Formula, Functional, Remark, ΔVT [V]
amorphous SiO₂–HfO₂ dielectric stack incorporating a layer of Lu–Mo–O with cation fractions of 50% Lu and 50% Mo, ML-DFT (r2SCAN), a learned potential made the glass; this method failed a lab check; the HfO2 is largely crystalline, -0.119
amorphous SiO₂–HfO₂ dielectric stack incorporating a layer of Tb–Be–O with cation fractions of 75% Tb and 25% Be, ML-DFT (r2SCAN), a learned potential made the glass; this method failed a lab check; the HfO2 is largely crystalline, -0.330
amorphous SiO₂–HfO₂ dielectric stack incorporating a layer of Tc–Zr–O with cation fractions of 50% Tc and 50% Zr, ML-DFT (r2SCAN), a learned potential made the glass; this method failed a lab check; the HfO2 is largely crystalline, -0.204
amorphous SiO₂–HfO₂ dielectric stack incorporating a layer of Ce–Zr–O with cation fractions of 75% Ce and 25% Zr, ML-DFT (r2SCAN), a learned potential made the glass; this method failed a lab check; the HfO2 is largely crystalline, -0.440
amorphous SiO₂–HfO₂ dielectric stack incorporating a layer of V–Pr–O with cation fractions of 75% V and 25% Pr, ML-DFT (r2SCAN), a learned potential made the glass; this method failed a lab check; the HfO2 is largely crystalline, -0.302
amorphous SiO₂–HfO₂ dielectric stack incorporating a layer of Ba–Nd–O with cation fractions of 75% Ba and 25% Nd, ML-DFT (r2SCAN), a learned potential made the glass; this method failed a lab check; the HfO2 is largely crystalline, -1.200
amorphous SiO₂–HfO₂ dielectric stack incorporating a layer of Nb–Ta–O with cation fractions of 75% Nb and 25% Ta, ML-DFT (r2SCAN), a learned potential made the glass; this method failed a lab check; the HfO2 is largely crystalline, -0.232
amorphous SiO₂–HfO₂ dielectric stack incorporating a layer of Ta–Lu–O with cation fractions of 75% Ta and 25% Lu, ML-DFT (r2SCAN), a learned potential made the glass; this method failed a lab check; the HfO2 is largely crystalline, -0.084
amorphous SiO₂–HfO₂ dielectric stack incorporating a layer of Mg–Eu–O with cation fractions of 75% Mg and 25% Eu, ML-DFT (r2SCAN), a learned potential made the glass; this method failed a lab check; the HfO2 is largely crystalline, -0.367
amorphous SiO₂–HfO₂ dielectric stack incorporating a layer of Ac–Sc–O with cation fractions of 50% Ac and 50% Sc, ML-DFT (r2SCAN), a learned potential made the glass; this method failed a lab check; the HfO2 is largely crystalline, -0.413
amorphous SiO₂–HfO₂ dielectric stack incorporating a layer of Gd–Zr–O with cation fractions of 75% Gd and 25% Zr, ML-DFT (r2SCAN), a learned potential made the glass; this method failed a lab check; the HfO2 is largely crystalline, -0.352